Approximate values: calculated results with some random noise added.

Note on AlAsP (12.5% P)/Ge, strained to GaAs (110) (remark: this method failed a lab check: barrier for electrons): conduction band lineup (Ge measured from AlAs0.875P0.125) with approximate HSE06 with spin–orbit coupling is -0.04 eV.
The table lists the approximate HSE06 with spin–orbit coupling conduction band lineup (In0.4375Al0.5625As measured from GaAs0.375Sb0.625) for GaAsSb (62.5% Sb)/InAlAs (43.75% In), strained to InP (110) as about 0.07 eV.
Result for InGaP (12.5% In)/AlGaAs (75% Al), strained to AlAs (001), approximate HSE06 with spin–orbit coupling level, conduction band lineup (Al0.75Ga0.25As measured from In0.125Ga0.875P): about 0.42 eV.
The conduction band lineup (Si0.78125Ge0.21875 measured from Ge) obtained with approximate HSE06 with spin–orbit coupling for Ge/SiGe (21.875% Ge), strained to Si0.25Ge0.75 (001) is -0.6 eV.
We consider AlAsSb (6.25% Sb)/AlGaAs (6.25% Al), strained to Al0.0625Ga0.9375As (001), for which the approximate HSE06 with spin–orbit coupling conduction band lineup (Al0.0625Ga0.9375As measured from AlAs0.9375Sb0.0625) is -0.19 eV.
In this work, the conduction band lineup (GaAs0.4375P0.1875Sb0.375 measured from Zn0.4375Cd0.5625S0.5625Te0.4375) for Zn0.4375Cd0.5625S0.5625Te0.4375/GaAs0.4375P0.1875Sb0.375, strained to InP (110) (remark: this method failed a lab check: barrier for electrons) at the approximate HSE06 with spin–orbit coupling level is 0.0 eV.
The approximate HSE06 with spin–orbit coupling number for the conduction band lineup (ZnTe measured from Zn0.3125Cd0.6875S0.4375Te0.5625) of Zn0.3125Cd0.6875S0.4375Te0.5625/ZnTe, strained to ZnTe (001) is 1.0 eV.
Approximate HSE06 with spin–orbit coupling puts the conduction band lineup (Hg0.25Cd0.75S measured from Hg0.25Cd0.75S0.875Se0.125) for Hg0.25Cd0.75S0.875Se0.125/HgCdS (25% Hg), strained to InP (001) at -0.02 eV.
Checked the approximate HSE06 with spin–orbit coupling conduction band lineup (InAs measured from In0.625Ga0.375As0.5625Sb0.4375) for In0.625Ga0.375As0.5625Sb0.4375/InAs, strained to InAs (001) and got -0.36 eV.
The approximate dielectric-dependent hybrid with spin–orbit coupling result for the conduction band lineup (BaHf0.75Ti0.25O3 measured from PbZr0.25Sn0.75O3) of PbZr0.25Sn0.75O3/BaHf0.75Ti0.25O3, strained to BaHf0.75Ti0.25O3 (001) (remark: this method failed a lab check: barrier for electrons) is about 0.2 eV.
For Al0.625Ga0.375N/In0.25Ga0.75N on GaN(0001), the conduction band lineup (In0.25Ga0.75N measured from Al0.625Ga0.375N) expected from approximate HSE06 with spin–orbit coupling is -1.4 eV.
The approximate HSE06 with spin–orbit coupling number for the conduction band lineup (InSb measured from In0.875Al0.0625Ga0.0625Sb) of In0.875Al0.0625Ga0.0625Sb/InSb on InSb(001) is 0.00 eV.
The conduction band lineup (Al0.1875Ga0.8125P measured from AlAs0.5P0.5) obtained with approximate HSE06 with spin–orbit coupling for AlAs0.5P0.5/Al0.1875Ga0.8125P on AlAs0.3125P0.6875(001) is about 0.41 eV.
The table lists the approximate HSE06 with spin–orbit coupling conduction band lineup (MgTe measured from Hg0.375Zn0.625Te) for HgZnTe (37.5% Hg)/MgTe, strained to MgTe (001) as 1.16 eV.
